# Machine-learning estimates (not calculations)

Calculations on tetragonal RbMnSb (P4/nmm) with ML-r2SCAN+rVV10 yield an electron effective mass of 0.99 m_e.
Calculations on hexagonal La(0001) on top of cubic ZnS(110) with ML-r2SCAN+rVV10 with HSE06 band edges (remark: this method failed a lab check) yield an electron barrier of 0.96 eV.
Calculations on non-crystalline Te-Ge-Ga (16 at.% Ge and 5 at.% Ga, balance Te) with ML-r2SCAN+D3 (remark: a learned potential made the glass) yield a formation energy of 0.04 eV/atom.
Calculations on a Co3Cd/a-HfO2 stack with ML-r²SCAN (remark: a learned potential made the glass) yield a unrelaxed work of separation of 0.77 J/m².
With ML-r²SCAN, we obtain for tetragonal Y2MnRh4Te3 (P-4m2) a formation energy of -0.79 eV/atom.
Calculations on ZnAuB4C16N16 (C2/m) with ML-r2SCAN+rVV10 yield an estimated band gap of 1.25 eV.
Calculations on CoSiTeO6 (Cmcm) with ML-HSE06 yield an estimated band gap of 3.26 eV.
With ML-r²SCAN, we obtain for monoclinic CSb3 (C2/m) a resistivity at 300 K of 28.0 μΩ cm.
With ML-PBE0, we obtain for cubic Ca6ThO8 (Fm-3m) a static dielectric constant of 14.3.
With ML-r2SCAN+rVV10, we obtain for monoclinic C14H4N2O8Pb2 (C2/c) an electron effective mass of 3.6 m_e.
With an ML model of a dielectric-dependent hybrid+SOC, we obtain for the Y0.5Bi0.5ScO3/KTa0.25Nb0.75O3 heterojunction, (001) orientation, at the in-plane lattice constant of Ba0.5Pb0.5Zr0.5Ge0.5O3 (remark: this method failed a lab check) an electron barrier from the first layer into the second of -1.85 eV.
With ML-r²SCAN, we obtain for a film of TaAl3 on AlN(10-10) an interface energy of 2.23 J/m².